Surrogate-model predictions

orthorhombic CuSbS$_{2}$(001)/orthorhombic Sr$_{3}$Sn$_{2}$O$_{7}$(100) stack / estimated r2SCAN+rVV10 / work of separation W$_{sep}$: 0.6 J m⁻²
P63/mmc Ru(0001) on Pnnm CuSe2(010) / estimated r2SCAN+rVV10 / work of separation W$_{sep}$: 2.5 J m⁻²
cubic ZrMo$_{2}$(100)/tetragonal Zr$_{5}$Te$_{4}$(110) stack / estimated r2SCAN+rVV10 / work of separation W$_{sep}$: 2.1 J m⁻²
W(110) [Im$\bar{3}$m]/orthorhombic CuTe(001) stack / estimated r2SCAN+rVV10 / work of separation W$_{sep}$: 1.8 J m⁻²
orthorhombic YGe(010)/cubic ZnGa$_{2}$O$_{4}$(110) stack / estimated r2SCAN+rVV10 (remark: this method failed a lab check: work of separation) / work of separation W$_{sep}$: 1.9 J m⁻²
P-62m Pd2Ge(10-10) on Immm V3B4(001) / estimated r2SCAN+rVV10 / work of separation W$_{sep}$: 3.9 J m⁻²
cubic Ba$_{3}$SnO(111)/cubic NdPt$_{2}$(100) stack / estimated r2SCAN+rVV10 / work of separation W$_{sep}$: 2.1 J m⁻²
Pnma Sb2S3(100) on P63mc PbI2(0001) [4H polytype] / estimated r2SCAN+rVV10 / work of separation W$_{sep}$: 0.2 J m⁻²
Pm-3n Mo3Si(111) on P63/mmc Zn(0001) / estimated r2SCAN+rVV10 / work of separation W$_{sep}$: 3.3 J m⁻²
hexagonal ZrTe(10$\bar{1}$0)/cubic BP(110) stack / estimated r2SCAN+rVV10 (remark: this method failed a lab check: work of separation) / work of separation W$_{sep}$: 0.3 J m⁻²
P4/mmm PdHg(111) on R-3m Bi2Te3(0001) / estimated r2SCAN+rVV10 (remark: this method failed a lab check: work of separation) / work of separation W$_{sep}$: 0.9 J m⁻²
Im-3m Mo(110) on Pn-3m Cu2O(110) / estimated r2SCAN+rVV10 (remark: this method failed a lab check: work of separation) / work of separation W$_{sep}$: 2.8 J m⁻²